These calculated values have been blurred a little, so none is exact.

Method: approximate DFT-HSE06; property: E_bind (energy cost of separating the pair) for neutral pair from neutral constituents; structure: a defect pair of a substitutional Sn impurity at the In site and a substitutional Si impurity at the In site in CuAu-I ordered In0.5Ga0.5As (chemically ordered alloy); value: about -0.18 eV.
With approximate DFT-r2SCAN, the migration barrier along [0 0 1] for P hopping between interstitial positions in rutile tin(IV) oxide (P4_2/mnm, triply positive) (remark: At the lowest form or the saddle a carrier is only weakly bound, and spreads over much of the supercell) is about 1.30 eV.
Approximate DFT-HSE06 predicts the three-dimensional migration energy for Mn hopping between interstitial positions in cadmium(II) telluride (doubly positive, unpaired electrons: 5) (remark: The lowest form's or the saddle's largest moves, in the smaller cell and then in HSE06, add up to over 0.8 Å, so HSE06's value is less sure) to be 0.59 eV.
If you need the E_bind (energy cost of separating the pair) for neutral pair from neutral constituents for a defect pair of a substitutional N impurity at the C site and a substitutional F impurity at the C site in 4H-carborundum (P6_3mc), approximate DFT-HSE06 gives 0.9 eV.
In the approximate DFT-HSE06 description of a defect pair of a substitutional Cu impurity at the Ga site and antisite As on the Ga sublattice in gallium monoarsenide, the E_bind (energy cost of separating the pair) for neutral pair from neutral constituents is 1.86 eV.
The value we adopt for the approximate r2SCAN+rVV10 with HSE06 band edges hole barrier from the film into the substrate of Sc2O3(110) (Ia-3) deposited on ScAlN2(110) (Pmc2_1) [wurtzite (10-10)] is -2.2 eV.
If you need the three-dimensional migration energy for H migration by the interstitial mechanism in Cu2O (Pn-3m, cuprite, charge -1) (remark: The lowest form's or the saddle's largest moves, in the smaller cell and then in HSE06, add up to over 0.8 Å, so HSE06's value is less sure), approximate DFT-r2SCAN gives about 0.3 eV.
With the approximate DFT-HSE06 functional, the E_bind (energy cost of separating the pair) for C_O^{-1} + Fe_Ga^{0} -> (C_O–Fe_Ga)^{-1} for C on O's site next to Fe on Ga's site in beta-Ga2O3 (C2/m) works out to -0.13 eV.
Our approximate DFT-r2SCAN estimate of the average segregation energy per defect for a Σ5(310) boundary in tungsten with Si occupying interstice 1 and C occupying interstice 3 is about -1.8 eV.
For Br migration by the interstitial mechanism in HfO2 (P21/c, monoclinic, charge -1) (remark: The r2SCAN search in 240 sites also met a path whose top is at only about 1.2 eV), we find the approximate DFT-r2SCAN migration barrier in the (1 0 0) plane to be 1.71 eV.
In this work, the ε(−3/−2) − Ev for Ca on Ga's site next to Li on Ga's site in β-Ga2O3 (C2/m) at the approximate DFT-r2SCAN level is about 1.6 eV.
The approximate DFT-r2SCAN functional places the average segregation energy per defect for the Ru (10-13) grain boundary with S at interstitial site 1 at -0.90 eV.
The entry for P4/nmm LaCuOS(101) on P-3m1 SrMg2Sb2(0001) records the approximate r2SCAN+rVV10 with HSE06 band edges electron barrier from the substrate into the film as about -0.1 eV.
Going by approximate DFT-HSE06, the E_bind (energy cost of separating the pair) for Ge_Y^{-3} + H_i^{-1} -> (Ge_Y–H_i)^{-4} for a defect pair of H at an interstitial site and a substitutional Ge impurity at the Y site in cubic yttrium sesquioxide (Ia-3) (remark: some electrons of Ge_Y–H_i(-4) may be the host's own; some electrons of Ge_Y(-3) may be the host's own) should be -0.62 eV.
Going by approximate DFT-r2SCAN, the ε(+3/+5) − Ev for a defect pair of a substitutional C impurity at the N site and a substitutional B impurity at the Al site in aluminium nitride (remark: B_Al–C_N(+5) has rearranged away from the named sites; B_Al–C_N(+5) may not be converged; B_Al–C_N(+3) has rearranged away from the named sites) should be about 0.6 eV.
The approximate DFT-r2SCAN data give the relative energy of the most stable configuration found at 3.91 Å separation (q = -1, closest pair set to zero) for a defect pair of a substitutional O impurity at the N site and a substitutional Mg impurity at the Si site in β-trisilicon tetranitride as 1.6 eV.
For a defect pair of a substitutional Mg impurity at the B site and a substitutional C impurity at the B site in hexagonal boron nitride (remark: C_B–Mg_B(-2) has rearranged away from the named sites), we find the approximate PBE0 E_bind (energy cost of separating the pair) for C_B^{-1} + Mg_B^{-1} -> (C_B–Mg_B)^{-2} to be 0.9 eV.
